Surrogate-model predictions

| crystal | symmetry | system | theory | migration barrier [eV] |
|---|---|---|---|---|
| Sc2O3 | Ia-3 | Mn hopping between interstitial positions, bixbyite, charge state +3 | surrogate r2SCAN | 1.26 |
| SiO2 | P3221 | Se migration by the interstitial mechanism, α-quartz, charge +2 | ML-HSE06 | 0.59 |
| TiO2 | I41/amd | Au hopping between interstitial positions, anatase, charge state -1 | ML-estimated HSE06 | 1.04 |
| ZnS | F-43m | Sb hopping between interstitial positions, zinc-blende, charge state +1 | ML-r2SCAN | 0.75 |
| ZrO2 | P42/nmc | Ni hopping between interstitial positions, tetragonal, charge state +2 | estimated r2SCAN | 2.04 |
| GeO2 | P42/mnm | vacancy-assisted diffusion of substitutional S on O sites, rutile, charge state +2 | ML-r2SCAN | 2.46 |
| HfO2 | P21/c | P migration by the vacancy mechanism, monoclinic, on O's site, paired with a vacancy of O, charge +1 | estimated HSE06 | 2.63 |
| LaAlO3 | R-3c | Fe migration by the interstitial mechanism, rhombohedral, charge +2 | ML-estimated r2SCAN | 1.99 |
| CdTe | - | Pd hopping between interstitial positions, charge state 0 | estimated r2SCAN | 0.5 |
| ZnSe | - | S hopping between interstitial positions, charge state +2 | ML-estimated HSE06 | 0.89 |
| C | Fd-3m | vacancy-assisted diffusion of substitutional Pt on C sites, diamond-cubic, charge state +2 | ML-estimated r2SCAN | 9.07 |
| GaInAs2 | P-4m2 | Re hopping between interstitial positions, ordered zinc-blende, charge state 0 | surrogate HSE06 | 0.73 |